| compound | symmetry | system | theory | remark | ionization potential [eV] |
|---|---|---|---|---|---|
| LaY2GaO6 | Cmc21 | (310) surface, from the bulk band edges | ML-HSE06 | - | 6.56 |
| Sr2Sn | Pnma | (100) surface, from the bulk band edges | ML-HSE06 | - | 2.35 |
| BaAgSb | P63/mmc | (10-11) surface, from the bulk band edges | ML-HSE06 | - | 2.46 |
| tetragonal Cu$_2$Pt$_2$O$_3$(101) | I4$_1$/amd | from the bulk band edges | ML-HSE06 | - | 6.02 |
| monoclinic CaNb$_2$O$_6$(201) | C2/m | from the bulk band edges | ML-r²SCAN | - | 8.06 |
| monoclinic Lu$_4$SiO$_8$(010) | C2/m | from the bulk band edges | ML-HSE06 | - | 5.70 |
| Ca2CoWO6 | P21/c | (010) surface, from the bulk band edges | ML-r²SCAN+U | - | 6.33 |
| monoclinic DyTeO$_4$Cl(100) | C2/m | from the bulk band edges | ML-HSE06 | 4f levels left out | 9.37 |
| monoclinic Lu$_2$ScAlO$_6$(11$\bar{1}$) | P2$_1$/c | from the bulk band edges | ML-r²SCAN | - | 6.49 |
| triclinic Sr$_3$Te$_4$O$_{11}$(01$\bar{1}$) | P$\bar{1}$ | from the bulk band edges | ML-HSE06 | - | 6.33 |
| monoclinic Be$_2$Si$_2$As$_3$N(100) | C2 | from the bulk band edges | ML-r²SCAN | - | 5.47 |
| monoclinic SrCo$_3$(P$_2$O$_7$)$_2$(011) | P2$_1$/c | from the bulk band edges | ML-HSE06 | - | 7.53 |
| monoclinic CsNa$_7$Co$_2$O$_6$(40$\bar{1}$) | C2/m | from the bulk band edges | ML-r²SCAN+U | - | 2.41 |
| tetragonal Mn$_3$Hg$_2$Se$_5$(100) | I$\bar{4}$m2 | from the bulk band edges | ML-HSE06 | - | 6.18 |
| triclinic NiGeRuO$_5$(210) | P$\bar{1}$ | from the bulk band edges | ML-HSE06 | - | 6.86 |
| monoclinic AuAsO$_4$(11$\bar{1}$) | C2/c | from the bulk band edges | ML-r²SCAN | - | 8.11 |